Machine-learning estimates, not calculations

Calculations on ThOS(001) on tetragonal BaTiO3(100) with ML-r2SCAN+rVV10 yield a separation work of 1 J/m^2.
Calculations on In(101) on ZrTe3(001) with ML-r2SCAN+rVV10 yield a separation work of 0.6 J/m^2.